At the ML-DFT-r2SCAN level, non-crystalline Si0.86Ti0.14O2 (remark: a learned potential made the glass) shows a predicted Eg including tail states of 3.97 eV. According to ML-r2SCAN with HSE06's shift, non-crystalline Sn0.45B0.32Zn0.13In0.1O1.66 (remark: a learned potential made the glass; this method failed a lab check) has a predicted Tauc band gap of 2.96 eV. At the ML-DFT-r2SCAN level, the Bi3Ba/a-ZrO2 interface (remark: a learned potential made the glass) shows a work of adhesion Wad for rigid separation of 1.33 J m-2. According to an ML model of a dielectric-dependent hybrid+SOC, the KTaO3–LaAl0.5In0.5O3 heterointerface, (001) orientation, at the in-plane lattice constant of LSAT (remark: this method failed a lab check) has a barrier height for holes going from the first layer to the second layer of -0.08 eV. According to ML-DFT-r2SCAN, Sr2GeH2 (C2/c) has an incompressibility of 32.8 GPa. At the ML-r2SCAN on a learned potential's paths level, interstitial zinc diffusion in ScZn3 (P63/mmc) (path: the easiest) shows an activation energy for migration of 0.03 eV. At the ML-DFT-r2SCAN level, a (100) slab of naldrettite (Pd2Sb) shows an E_vac − EF of 4.65 eV. At the ML-DFT-r2SCAN level, YB3O6 (Pbcn) shows an average linear thermal expansion coefficient at 300 K of 5.7 ×10⁻⁶ K⁻¹. According to ML-r2SCAN+rVV10, P6222 NbGe2(0001) on Pnma SrCO3(001) (remark: this method failed a lab check) has an interfacial work of separation of 0.65 J m-2. According to ML-DFT-r2SCAN, Li7Ce3LuTe2Se9 (P4nc) has an incompressibility of 38.3 GPa. At the ML-r2SCAN+rVV10 level, MnCl2·2H2O (C2/m) shows a predicted E_gap of 4.00 eV. At the ML-DFT-r2SCAN level, La2Pt4GaP3 (P-4m2) shows a formation energy per atom of -1.13 eV/atom. According to ML-DD-RSH-CAM, a titanium vacancy defect in Ti2O5 (P21) (remark: further charges may be stable) has a (+/0) charge transition level above the VBM of 1.47 eV. According to ML-r2SCAN and r2SCAN+rVV10, BaLa2Se4 (I-42d) has a static k value of 19.0. According to ML-r2SCAN with HSE06 band edges, a VPd2/GaN (0001) Schottky contact (remark: this method failed a lab check) has an n-type barrier height of 1.00 eV. According to ML-DFT-r2SCAN, DyAl5Ga10Pd2O28 (Pmc21) (remark: 4f levels left out) has a predicted E_gap of 1.95 eV.